At the ML-DFT-r2SCAN level, Ni$_{8}$Si (space group I4/mmm) shows a reflectance (450 nm) of 62 %. At the ML-DFT-r2SCAN level, Y$_{4}$SnSiC$_{2}$ (space group P-6m2) shows a reflectance (450 nm) of 40 %. At the ML-DFT-r2SCAN level, HfCrRh$_{2}$ (space group P4/mmm) shows a reflectance (450 nm) of 49 %. At the ML-DFT-r2SCAN level, YZn$_{6}$Ge$_{5}$ (space group Fddd) shows a reflectance (450 nm) of 65 %. According to ML-DFT-r2SCAN, Ca$_{6}$Y$_{2}$IrPd$_{7}$ (space group Im-3m) has a reflectance (450 nm) of 46 %. According to ML-DFT-r2SCAN, Pd5Cu2Sn (space group I4/mmm) has a reflectance (450 nm) of 58 %. At the ML-DFT-r2SCAN level, Ti$_{5}$CrMn$_{4}$ (space group C222) shows a reflectance (450 nm) of 47 %. According to ML-DFT-r2SCAN, NbAuSe (space group I4/mmm) has a reflectance (450 nm) of 45 %.